# Values estimated by a neural network for real and hypothetical materials

Crystal  Symmetry  Method  Specific heat at constant volume at 298 K [J g⁻¹ K⁻¹]
NaPr$_2$(CN$_2$)$_2$F$_3$  C2/c, No. 15  ML-r²SCAN  0.50
TaHo₂NaO₆  C2/m, monoclinic  ML-r²SCAN  0.31
Ag3HfCl7  Cm  ML-r²SCAN  0.35
Np2Cu7O11  Pnnm  ML-r²SCAN  0.37
Cs$_6$Cd$_2$O$_5$  Cm, No. 8  ML-r²SCAN  0.27
ordered Zr$_{0.875}$Ti$_{0.125}$O$_2$  P1, No. 1  ML-r²SCAN  0.48
Ac(OH)$_2$Br  P2$_1$/m, No. 11  ML-r2SCAN+rVV10  0.32
WIr$_3$  Pm$\bar{3}$m, No. 221  ML-r²SCAN  0.13
SnSeO$_3$  R3c, No. 161  ML-r2SCAN+rVV10  0.40
BaZr(AsO4)2  C2/c  ML-r²SCAN  0.44
MoBr2Cl2  P63mc  ML-r2SCAN+rVV10  0.36
Y$_{11}$Nb$_3$O$_{24}$  P1, No. 1  ML-r²SCAN  0.46
YSbRuO$_6$  P$\bar{3}$1c, No. 163  ML-r²SCAN  0.41
Sr$_2$HfSnO$_6$  P2$_1$/c, No. 14  ML-r²SCAN  0.36
Cu$_2$PS$_4$  Pnna, No. 52  ML-r²SCAN  0.54
Sr$_2$V$_2$SnO$_8$  C2/m, No. 12  ML-r2SCAN+U  0.48
Zr$_2$CCo  R$\bar{3}$m, No. 166  ML-r²SCAN  0.34
BaZn$_3$Ge$_3$Sb$_3$As$_5$  P2$_1$/c, No. 14  ML-r2SCAN+rVV10  0.27
RbZnF$_3$  Pm$\bar{3}$m, No. 221  ML-r²SCAN  0.54
AlScCF$_2$  P3m1, No. 156  ML-r²SCAN  0.78
Ta$_3$In  Fm$\bar{3}$m, No. 225  ML-r²SCAN  0.15
BaSr$_2$La$_6$Ni$_3$O$_{15}$  P1, No. 1  ML-r2SCAN+U  0.37
KNaTeOF$_6$  P2$_1$/c, No. 14  ML-r²SCAN  0.65
BiNiSbS$_6$  P6$_3$, No. 173  ML-r2SCAN+U  0.35